* a-ITO (In:Sn = 96:4): ML-r2SCAN meta-GGA (remark: a learned potential made the glass) static dielectric constant 16.0
* Sr0.5Pb0.5HfO3/YIn0.5Lu0.5O3 on SrTiO3(001): an ML model of a dielectric-dependent hybrid + spin-orbit coupling (remark: this method failed a lab check) hole barrier from the first layer into the second 0.49 eV
* Zn0.4375Cd0.5625Se/ZnS0.6875Se0.0625Te0.25 on InAs(001): ML-HSE06 + spin-orbit coupling (remark: this method failed a lab check) hole barrier from the first layer into the second -0.42 eV
* tetragonal LaOCl(001)/sillenite-type Bi₁₂GeO₂₀(100) heterojunction: ML-r2SCAN+rVV10 with HSE06 band edges valence offset (film less substrate) -1.02 eV
* CaLaPd₂ intermetallic (I4mm): ML-r2SCAN meta-GGA bulk modulus 59 GPa
* NbSi2 on Cd2SeTe(001): ML-r2SCAN meta-GGA interface energy 1.44 J/m²
* barium lutetium gold oxide (BaLuAuO₃) (C2/m): ML-r2SCAN meta-GGA energy of formation -2.60 eV per atom
* ordered CdTe₀.₅Se₀.₅ (P4̄m2), N(Cd) defect: ML-DD-RSH-CAM (remark: further charges may be stable) transition level above valence band (+1/0) 0.84 eV
* ZnMnO₃F (Imma): ML-r2SCAN+U energy of formation -1.79 eV per atom
* V₄FeRh₄ intermetallic (I4/mmm): ML-r2SCAN meta-GGA shear modulus 86 GPa
* LiMgAl₃Si₉O₂₄ (R3): ML-HSE06, on the structure from r2SCAN+U electronic permittivity 2.26
* a-La₃₄.₁Lu₉.₁B₂.₃O₂₇.₃N₂₇.₃: ML-r2SCAN with HSE06's shift (remark: a learned potential made the glass; this method failed a lab check) predicted Tauc gap 2.73 eV
* Rb6Ca10Zn5As4P8 (P-1): ML-r2SCAN meta-GGA shear modulus 21.6 GPa
* strontium magnesium disilicate (C2/c): ML-r2SCAN meta-GGA hole mass 4.8 m_e
* potassium tantalum molybdenum selenide (KTaMoSe₄) (Pmm2): ML-r2SCAN+rVV10 energy of formation -1.03 eV per atom
* amorphous Si55Al38La7 oxide: an ML model of a learned potential density 2.71 g/cm³
* TlTiSeS₂ (P1̄): ML-r2SCAN+rVV10 mean electron mass 1.01 electron masses
* yttrium niobate (I4₁/a), Hᵢ defect: ML-DD-RSH-CAM (remark: further charges may be stable) transition level above valence band (0/-1) 5.31 eV
* Be₂Zn₃TeS₄ (I4̄m2), V(Te) defect: ML-r2SCAN+rVV10 with HSE06 band edges (remark: further charges may be stable) transition level above valence band (0/-1) 1.72 eV
* film of hexagonal V₂AlC(0001) on trigonal Nd₂O₂S(0001): ML-r2SCAN+rVV10 (remark: this method failed a lab check) work of separation 2.19 J/m²
* radium tin oxide (Ra₃Sn₂O₇) (Cmc2₁): ML-r2SCAN+U (remark: without LO-TO splitting) top optical phonon 656 cm⁻¹
* stack of two LiNH₃I monolayers: ML-r2SCAN+rVV10 (remark: this method failed a lab check) work of separation 0.272 J/m²
* sodium selenite (P3̄), V(Na) defect: ML-r2SCAN with HSE06 band edges (remark: further charges may be stable) transition level above valence band (0/-1) 1.42 eV
* 1L-ZrS₂/PtTe: ML-r2SCAN+rVV10 unrelaxed work of separation 0.29 J/m²
* P63/mmc RhTe(10-10) on I-42d CuPN2(110): ML-r2SCAN+rVV10 (remark: this method failed a lab check) work of separation 0.86 J/m²
* amorphous Te46Y42La6Mg6 oxide: ML-r2SCAN meta-GGA (remark: a learned potential made the glass) formation energy -2.49 eV/atom
* Eu2CoB6O12 (R-3): ML-r2SCAN+U and HSE06 electronic permittivity 2.99
* ThTi6N2 (P21212): ML-r2SCAN meta-GGA bulk modulus 143 GPa
* strontium tellurate (Pbcn), S(O) defect: ML-r2SCAN with HSE06 band edges (remark: further charges may be stable) transition level above valence band (+1/0) 1.94 eV
* ZnH8C6O4 (P-1): ML-r2SCAN+rVV10 hole mass 6.4 m_e
* RhPd2Al2 (Cmmm): ML-r2SCAN meta-GGA bulk modulus 186 GPa
* aluminum manganese telluride (AlMn₄Te₇) (P3̄m1), neutral V(Mn) defect, Mn-rich limit: ML-r2SCAN+rVV10 defect formation energy 1.44 eV